# Machine-learning estimates for known or invented materials (not first-principles results)

| formula | space group | case | theory | site-exchange energy for two neighboring atoms [eV] |
|---|---|---|---|---|
| LuNi2B2C | No. 139 | Ni_C–C_Ni double antisite, charge: 0 | ML-r2SCAN | 2.24 |
| ScGa7P8 | No. 8 | Ga_Sc–Sc_Ga double antisite, charge: 0 | ML-r2SCAN | -0.29 |
| ordered Na3BiMgHg0.5Cd0.5O6 | No. 3 | Mg_Bi–Bi_Mg double antisite, charge: 0 | ML-r2SCAN | 0.94 |
| Y5RuAu2 | Pbam | Ru and Au on each other's sites, charge: 0 | ML-r2SCAN | 0.23 |
| BaCuCO4 | No. 173 | C_Cu–Cu_C double antisite, charge: 0 | ML-r2SCAN | 3.48 |
| Sc2ZrS5 | No. 62 | Sc_Zr–Zr_Sc double antisite, charge: 0 | ML-r2SCAN | 0.50 |
| monoclinic Na2LaPuO6 | P21/c | single Na ↔ Pu site swap, charge: 0 | ML-r2SCAN+U | 3.41 |
| Ca19Ga8N7 | Fm-3m | Ca and Ga on each other's sites, charge: 0 | ML-r2SCAN | 2.92 |
| YSc4N5 | No. 2 | Sc_Y–Y_Sc double antisite, charge: 0 | ML-r2SCAN | -0.23 |
| LuBi3O6 | No. 14 | Bi_Lu–Lu_Bi double antisite, charge: 0 | ML-r2SCAN | 0.57 |
| ordered CdAs0.25P0.75 | No. 4 | As_Cd–Cd_As double antisite, charge: 0 | ML-r2SCAN | 2.06 |
| Nd3Fe3Sc2O12 | No. 230 | Fe_Sc–Sc_Fe double antisite, charge: 0 | ML-r2SCAN+U | 1.11 |
| YLa3O6 | No. 8 | La_Y–Y_La double antisite, charge: 0 | ML-r2SCAN | -0.06 |
| MgAl2O4 | No. 227 | Al_Mg–Mg_Al double antisite, charge: 0 | ML-r2SCAN | 0.87 |
| CdSiAsP | No. 9 | Cd_Si–Si_Cd double antisite, charge: 0 | ML-r2SCAN | 1.82 |
| AlCr5S8 | No. 216 | Al_Cr–Cr_Al double antisite, charge: 0 | ML-r2SCAN | 0.42 |
| Ba6Mn2In | No. 71 | Mn_In–In_Mn double antisite, charge: 0 | ML-r2SCAN | 0.56 |
| ordered SrZr0.5Ti0.5O3 | No. 225 | Ti_Zr–Zr_Ti double antisite, charge: 0 | ML-r2SCAN | 0.08 |
| UHfNb2C4 | I-4m2 | C and Hf on each other's sites, charge: 0 | ML-r2SCAN | 11.98 |
| Nb4Pt2N | No. 227 | Pt_Nb–Nb_Pt double antisite, charge: 0 | ML-r2SCAN | 1.89 |
| Zr14TaCu7SbAs7 | P21/m | As and Cu on each other's sites, charge: 0 | ML-r2SCAN+rVV10 | 1.39 |
| Cu4AgAu5 | No. 123 | Au_Cu–Cu_Au double antisite, charge: 0 | ML-r2SCAN | 0.08 |
| Ac2MgTiS6 | C2/m | Ti and Ac on each other's sites, charge: 0 | ML-r2SCAN+rVV10 | 3.00 |
| Zn3Sb4O6Cl6 | No. 217 | Sb_Zn–Zn_Sb double antisite, charge: 0 | ML-r2SCAN | 2.21 |
| In4Nb2O11 | No. 2 | In_Nb–Nb_In double antisite, charge: 0 | ML-r2SCAN | 0.85 |
| NbFeP | No. 216 | Nb_P–P_Nb double antisite, charge: 0 | ML-r2SCAN | 4.70 |
| Pd4Te | No. 114 | Pd_Te–Te_Pd double antisite, charge: 0 | ML-r2SCAN | 2.18 |
| Pd5Au5Zn2 | C2/m | Au and Pd on each other's sites, charge: 0 | ML-r2SCAN | 0.06 |
| K3Fe12Te9HS5 | No. 12 | H_S–S_H double antisite, charge: 0 | ML-r2SCAN+rVV10 | 1.92 |
| As5Se3N | No. 12 | Se_As–As_Se double antisite, charge: 0 | ML-r2SCAN | 1.14 |
| La2Au4GeBi | No. 164 | La_Au–Au_La double antisite, charge: 0 | ML-r2SCAN | 2.69 |
| gamma-NaFeO2 | - | Fe_Na–Na_Fe double antisite, charge: 0 | ML-r2SCAN+U | 2.19 |